Machine-learning estimates (not calculations).

Compound  Symmetry  Functional  Estimated electronic band gap [eV]
Cu8AgAl27As18Te18  P-4m2  ML-r²SCANh  1.6